Surrogate-model predictions

Formula, Space group, System, Method, Remark, Result
monoclinic HfO2, P21/c, C on O's site next to Li on Hf's site, estimated HSE06, shallow levels aren't counted, (5+/3+) charge transition level above the VBM 1.29 eV
SiC (carborundum), "P6_3mc, #186", "vacancy-mediated Sn diffusion on the C sublattice, 4H, q=-2", ML-r2SCAN, -, migration barrier 4.64 eV
baddeleyite (zirconium(IV) oxide), -, Sr_Zr–O_i, surrogate HSE06, shallow levels aren't counted, (2-/4-) charge transition level below the CBM 2.35 eV
Sc2O3 (scandium sesquioxide), "Ia-3, #206", "vacancy-mediated La diffusion on the Sc sublattice, bixbyite, q=-3", estimated r2SCAN, -, migration barrier 2.78 eV
beta-Ga2O3, C2/m, Fe on Ga's site next to Ta on Ga's site, ML-predicted HSE06, -, binding energy of the complex (> 0 is attractive) for neutral pair from neutral constituents 0.72 eV
diamond cubic elemental silicon, -, H_Si–K_Si, surrogate HSE06, -, binding energy of the complex (> 0 is attractive) for H_Si^- + K_Si^- ⇌ (H_Si–K_Si)^2- 2.17 eV
zinc blende gallium monoarsenide, -, F_As–Ga_As, surrogate HSE06, -, "binding energy of the complex (> 0 is attractive) for n-type limit, E_F = E_c 0.48 eV"
Y2O3 (yttrium sesquioxide), "Ia-3, #206", "S_i migration, bixbyite, q=+2", ML-predicted r2SCAN, -, migration barrier 1.56 eV
alpha-Al2O3, R-3c, Mo on Al's site next to Y on Al's site, ML-estimated HSE06, -, binding energy of the complex (> 0 is attractive) for Mo_Al^- + Y_Al^0 ⇌ (Mo_Al–Y_Al)^- 0.4 eV
β-trisilicon tetranitride, -, C_N–Sc_Si, ML-estimated HSE06, -, binding energy of the complex (> 0 is attractive) for C_N^+ + Sc_Si^+ ⇌ (C_N–Sc_Si)^2+ 0.89 eV
bixbyite diindium trioxide, -, Mg_In–Na_i, ML-estimated HSE06, -, binding energy of the complex (> 0 is attractive) for Fermi level at the host's own trapped hole's level 0.01 eV
InGaZnO4 (indium gallium zinc oxide), "P2/m, #10", "Al_Zn–Na_i, ordered alloy phase", surrogate HSE06, -, binding energy of the complex (> 0 is attractive) for E_F = E_v + E_g/2 -0.39 eV
rutile tin(IV) oxide, "P4_2/mnm, #136", S_O–Sb_Sn, ML-estimated HSE06, shallow levels aren't counted, (3+/+) charge transition level above the VBM 0.88 eV
WSe2 (tungsten(IV) selenide), "P6_3/mmc, #194", "Cr_i migration, bulk 2H, q=+2", ML-predicted r2SCAN, -, migration barrier 1.04 eV
wurtzite ZnO, P63mc, As on O's site next to interstitial Cu, ML-estimated HSE06, -, "binding energy of the complex (> 0 is attractive) for p-type limit, E_F = E_v -0.61 eV"
ceria (ceric oxide), "Fm-3m, #225", F_O–Mn_i, ML-predicted HSE06, -, binding energy of the complex (> 0 is attractive) for F_O^+ + Mn_i^3+ ⇌ (F_O–Mn_i)^4+ -0.24 eV
2H-moly disulfide, -, As_S–V_Mo, ML-estimated HSE06, -, binding energy of the complex (> 0 is attractive) for As_S^0 + V_Mo^0 ⇌ (As_S–V_Mo)^0 1.75 eV
TiO2 (titanium(IV) oxide), "P4_2/mnm, #136", "vacancy-mediated Cu diffusion on the Ti sublattice, rutile, q=-6", ML-predicted HSE06, -, migration barrier 1.48 eV
ZrSiO4, I41/amd, Cd on Si's site next to W on Zr's site, ML-estimated HSE06, shallow levels aren't counted, (2+/+) charge transition level above the VBM 0.56 eV
wurtzite gallium mononitride, -, H_i–Li_i, ML-predicted HSE06, -, "binding energy of the complex (> 0 is attractive) for n-type limit, E_F = E_c 1.02 eV"